# Surrogate-model predictions for materials that may not exist (not calculations)

We ran ML-r2SCAN+rVV10 with HSE06 band edges on oxygen incorporated on the bismuth sublattice in Ba2MgBi2 (space group Cmc2_1, No. 36) (in the growth environment that most promotes this defect) (remark: further charges may be stable) and found that its formation energy with Fermi level in mid gap is 2.4 eV. We ran ML-r2SCAN and r2SCAN+rVV10 on CsTbO2 (space group R-3m, No. 166) and found that its static permittivity is 17.